Estimates for ideal, clean interfaces

According to ML-r2SCAN+rVV10, Ca2AsI(10-11) [R-3m] grown on AlAs(110) [F-43m] has an ideal work of separation of 0.5 J m⁻².